README: all listed values are machine-learned estimates of what the stated method would give and should not be cited as calculations or measurements. Some random noise has been added.

Estimated work of separation after relaxation for TiN(001) in contact with NiGe(210) (MnP structure) across an interface containing N at a coverage of 0.58 ML (remark: not checked against measurements) (ML-predicted r2SCAN): 0.4 J/m².
Based on ML-predicted r2SCAN, the work of separation after relaxation for a film of Pt(111) on O-ended delafossite-type PtCoO2(0001) with Al at a dose of 1.3e15 cm^-2 at the interface (remark: not checked against measurements) is estimated at about 3.57 J/m2.
With ML-predicted r2SCAN+rVV10, the relaxed work of separation (impurity left on the energetically preferred surface) for an overlayer of V(110) on NaF(001) (rock salt structure) with 8.0e14 atoms/cm² of C at the buried interface (remark: this method failed a lab check: a work of adhesion's change between two substrates) is about 0.8 J/m².
Question: For an interface holding 3.2 atoms/nm² of Mn between Ag(111) and Ta-ended TaN(0001) (ε-TaN structure) (remark: not checked against measurements), what is the interfacial work of separation (both surfaces relaxed, impurity retained by the one that binds it more strongly) in ML-predicted r2SCAN? Answer: about 2.9 J/m².
The predicted work of separation for the TiN(001)/Ti-ended aluminium diboride-type TiB2(0001) stack with 11.6 B atoms per square nanometre between the layers (remark: not checked against measurements), using ML-predicted r2SCAN, is 2.6 J/m2.
